Output of a DFT surrogate for known or invented materials (not first-principles results).

According to ML-HSE06 hybrid DFT, amorphous As38Ga16Te36Se10 (remark: a learned potential made the glass) has a predicted energy gap excluding band tails of 1.54 eV.
According to ML-HSE06 hybrid DFT, a-As9Sb21Se23Te47 (remark: a learned potential made the glass) has a predicted energy gap excluding band tails of 1.31 eV.
At the ML-r2SCAN+D3 level, a-Ge22S10Sb19Se49 (remark: a learned potential made the glass) shows a predicted energy gap excluding band tails of 1.59 eV.
According to ML-HSE06 hybrid DFT, amorphous Se56Al44 oxynitride with 37% N (remark: a learned potential made the glass) has a predicted gap with tail states of 3.37 eV.
At the ML-r2SCAN+D3 level, a-Ge24Sb33Te43 (remark: a learned potential made the glass) shows a predicted energy gap excluding band tails of 0.93 eV.
At the ML-r2SCAN meta-GGA level, amorphous Ni81Ti19 oxide (remark: a learned potential made the glass) shows a predicted gap with tail states of 2.79 eV.
According to ML-r2SCAN meta-GGA, amorphous La62As38 oxide (remark: a learned potential made the glass) has a predicted gap with tail states of 3.91 eV.
At the ML-r2SCAN meta-GGA level, a-Mg0.56Ga0.31Sc0.13O1.22 (remark: a learned potential made the glass) shows a predicted gap with tail states of 3.41 eV.
According to ML-HSE06 hybrid DFT, a-Ge14Te86 (remark: a learned potential made the glass) has a predicted energy gap excluding band tails of 1.20 eV.
At the ML-HSE06 hybrid DFT level, a-As13Ge41Te46 (remark: a learned potential made the glass) shows a predicted energy gap excluding band tails of 1.26 eV.
At the ML-HSE06 hybrid DFT level, amorphous Si58Sc42 oxynitride with 10% N (remark: a learned potential made the glass) shows a predicted gap with tail states of 4.76 eV.
At the ML-HSE06 hybrid DFT level, amorphous Ta55S45 oxynitride with 40% N (remark: a learned potential made the glass) shows a predicted gap with tail states of 2.99 eV.
At the ML-HSE06 hybrid DFT level, a-As54S46 (remark: a learned potential made the glass) shows a predicted energy gap excluding band tails of 2.35 eV.
According to ML-HSE06 hybrid DFT, amorphous As46Sb5Te49 (remark: a learned potential made the glass) has a predicted energy gap excluding band tails of 1.32 eV.
According to ML-r2SCAN+D3, a-Sb18Se82 (remark: a learned potential made the glass) has a predicted energy gap excluding band tails of 1.12 eV.
According to ML-r2SCAN meta-GGA, a-LaSiOxNy (La:Si = 68:32, O:N = 88:12) (remark: a learned potential made the glass) has a predicted gap with tail states of 3.48 eV.
At the ML-r2SCAN+D3 level, a-Ge24S70Sb6 (remark: a learned potential made the glass) shows a predicted energy gap excluding band tails of 2.35 eV.
At the ML-HSE06 hybrid DFT level, a-Si0.54La0.25Al0.21O1.77 (remark: a learned potential made the glass) shows a predicted gap with tail states of 5.72 eV.
At the ML-HSE06 hybrid DFT level, a-Si0.41Al0.35Sr0.24O1.585 (remark: a learned potential made the glass) shows a predicted gap with tail states of 5.41 eV.
At the ML-HSE06 hybrid DFT level, a-SiAlSrOxNy (Si:Al:Sr = 58:33:9, O:N = 84:16) (remark: a learned potential made the glass) shows a predicted gap with tail states of 4.72 eV.
According to ML-r2SCAN+D3, amorphous Sn14S86 (remark: a learned potential made the glass) has a predicted energy gap excluding band tails of 1.75 eV.
At the ML-r2SCAN meta-GGA level, amorphous Se86Mg14 oxide (remark: a learned potential made the glass) shows a predicted gap with tail states of 3.07 eV.
According to ML-HSE06 hybrid DFT, amorphous Ge36Si6Te39Se19 (remark: a learned potential made the glass) has a predicted energy gap excluding band tails of 1.47 eV.
According to ML-HSE06 hybrid DFT, amorphous Si64Al30Ti6 oxide (remark: a learned potential made the glass) has a predicted gap with tail states of 4.71 eV.